ML-DFT-r2SCAN predicts that amorphous Zr29.1Y5.1O65.8 (remark: a learned potential made the glass) has a static dielectric constant of 23.3.